Learned estimates of DFT results for possibly hypothetical materials (not calculations).

P21/c La2Si2O7(011) on I-42d CdGeAs2(101) by ML-r²SCAN+rVV10 with HSE06 band edges => valence band offset of La<sub>2</sub>Si<sub>2</sub>O<sub>7</sub> with respect to CdGeAs<sub>2</sub> -2.52 eV
Fm-3m PbS(111) on Pnma Sr3SiO(100) by ML-r²SCAN+rVV10 with HSE06 band edges => valence band offset of PbS with respect to Sr<sub>3</sub>SiO -0.87 eV